Values estimated by a neural network for known or invented materials

ML-r2SCAN run on As2 Ca1 Cr1 V1 (No. 35) finished: formation energy per atom = -0.8 eV per atom
ML-HSE06 + spin-orbit coupling run on junction between CdS and HgCdSe (Hg fraction 0.5625) on a (001) Zn₀.₃₇₅Cd₀.₆₂₅Se substrate (remark: this method failed a lab check) finished: CBO (Hg₀.₅₆₂₅Cd₀.₄₃₇₅Se − CdS) = -0.8 eV
ML-HSE06 run on B2 Fe3 Se10 Tl3 (No. 15) finished: estimated band gap Eg = 1.3 eV
ML-r2SCAN+rVV10 run on amorphous C:H (84 at.% C and 16 at.% H, ρ = 2.343 g/cm³) (remark: a learned potential made the glass) finished: Young's modulus = 305 GPa
ML-r2SCAN+rVV10 with HSE06 band edges run on 1L Bi₂Se₃/TaN(100) interface (remark: this method failed a lab check) finished: barrier height ΦBn = -0.8 eV
ML-r2SCAN run on Hf1 Np4 Ti2(01-15) surface (No. 166) finished: work function Φ = 3.6 eV
ML-r2SCAN+rVV10 with HSE06 band edges run on P21/m MoTe2(001) on Fdd2 Au2O3(010), fit 2 (remark: this method failed a lab check) finished: barrier height ΦBn = 1.2 eV
ML-r2SCAN with HSE06 band edges run on Ga2 Mo1 N4 (No. 148), copper incorporated on the gallium sublattice (remark: further charges may be stable) finished: acceptor level (0/-1) above Ev = 1.4 eV
ML-HSE06 + spin-orbit coupling run on junction between InAlAs (In fraction 0.125) and Hg₀.₀₆₂₅Zn₀.₇₅Cd₀.₁₈₇₅S₀.₂₅Se₀.₇₅ on a (001) Zn₀.₅₆₂₅Cd₀.₄₃₇₅S substrate (remark: this method failed a lab check) finished: VBO (In₀.₁₂₅Al₀.₈₇₅As − Hg₀.₀₆₂₅Zn₀.₇₅Cd₀.₁₈₇₅S₀.₂₅Se₀.₇₅) = 0.6 eV
ML-r2SCAN run on Au2 Pd9 V1 (No. 123) finished: mean linear CTE at 300 K = 13 ×10⁻⁶ K⁻¹
ML-r2SCAN run on Nb14BiIrRh3 (I4mm) finished: formation energy per atom = -0.2 eV per atom
ML-HSE06 + spin-orbit coupling run on junction between AlGaN (Al fraction 0.8125) and CdZnO (Cd fraction 0.1875) on a (0001) ZnO substrate (remark: this method failed a lab check) finished: VBO (Al₀.₈₁₂₅Ga₀.₁₈₇₅N − Cd₀.₁₈₇₅Zn₀.₈₁₂₅O) = -0.5 eV
ML-HSE06 + spin-orbit coupling run on junction between AlGaAs (Al fraction 0.125) and In₀.₁₂₅Al₀.₆₈₇₅Ga₀.₁₈₇₅P on a (001) GaAs substrate (remark: this method failed a lab check) finished: CBO (In₀.₁₂₅Al₀.₆₈₇₅Ga₀.₁₈₇₅P − Al₀.₁₂₅Ga₀.₈₇₅As) = -0.2 eV
ML-r2SCAN run on Ba1 Ca2 O12 Sb6 (No. 167) finished: optical permittivity ε_opt = 4.1
ML-DD-RSH-CAM run on Li1 N3 Sn2 (No. 36), calcium incorporated on the lithium sublattice (remark: further charges may be stable) finished: acceptor level (0/-1) above Ev = 2.7 eV
ML-r2SCAN run on Al1 Li10 Mg4 P8 Sc1(10-10) surface (No. 164) finished: γ_surf = 0.7 J m⁻²